Approximate values: calculated results with some random noise added.

Result for Si migration by the vacancy mechanism in Au (Fm-3m, fcc, on Au's site, paired with a vacancy of Au), approximate DFT (r2SCAN) level, vacancy formation energy: about 0.6 eV.
Applied to vacancy-assisted diffusion of substitutional Ge on Au sites in fcc gold, approximate DFT (r2SCAN) gives the vacancy formation energy as about 0.05 eV.
The short answer is that the approximate DFT (r2SCAN) energy change on moving the impurity from the main interface site to a substitutional site in the third atomic layer of Si for Bi in place of Ge or Si at the interface of Ge on Si(111) (1.95×10¹⁴ per cm²) is about 0.01 eV.
Within approximate PBE0, the transition level ε(2−/−) measured from the VBM for N on O's site next to interstitial F in bixbyite In2O3 (Ia-3) (remark: N_O–F_i can rearrange into a lower defect) comes to 2.36 eV.
Within the approximate hybrid DFT (HSE06) approximation, the Em (3D) for interstitial Ca diffusion in zinc-blende gallium phosphide (q=+2) takes the value about 1.3 eV.
The work of separation per unit area obtained with approximate r²SCAN+rVV10 for a ZrSi2(010) [Cmcm]/As2Te3(201) [C2/m] stack (remark: this method failed a lab check: work of separation) is 2.28 J/m^2.
Density functional theory with approximate r²SCAN+rVV10 with HSE06 band edges puts the conduction-band edge of the film above that of the substrate for the K2Se3(110) [Cmc21]/RbDyS2(10-14) [R-3m] heterojunction (remark: 4f levels left out) at -1.2 eV.
Modelling the Ru grain boundary on (10-15) with interstitial hole 2 occupied by C with approximate r²SCAN (Ansatz, relaxing), one finds that the segregation energy per point defect is about -1.29 eV.
With approximate DFT (r2SCAN), the solute segregation energy at the strongest trapping site for the W(Cu) alloy at 450 K is about -1.34 eV.
The short answer is that the approximate PBE0 Eb for N(O)⁴⁺ + Zn(Sn)⁻ -> (N(O)–Zn(Sn))³⁺ (isolated defects minus complex) for N replacing O complexed with Zn replacing Sn in rutile tin dioxide (#136) (remark: N_O(+4) may not be converged; the host may rearrange around N_O(+4)) is about 5.5 eV.
Going by approximate hybrid DFT (HSE06), the Eb for p-type limit, EF = Ev (isolated defects minus complex) for N replacing O complexed with N replacing O in IGZO (#10, ordered alloy) (remark: N_O–N_O(+4) can rearrange into a lower defect; N_O–N_O(+4) may not be converged; N_O(+5) may not be converged) should be -1.67 eV.
The approximate hybrid DFT (HSE06) functional places the Eb for neutral pair from neutral constituents (isolated defects minus complex) for Be replacing Ga complexed with F replacing O in beta-gallium oxide at 4.07 eV.
Checked the approximate DFT (r2SCAN) ΔE for solute transfer (bulk GaAs → bulk In0.5Ga0.5P) for Te substituting for As or P at the In0.5Ga0.5P/GaAs(001) interface (areal density 1.56 × 10¹⁴ cm⁻²) and got about 0.05 eV.
